# Estimates from a network trained on simulations

ML-r2SCAN with HSE06's shift run on amorphous B58P32Co10 oxynitride with 23% N (remark: a learned potential made the glass; this method failed a lab check) finished: estimated Tauc gap = 4.8 eV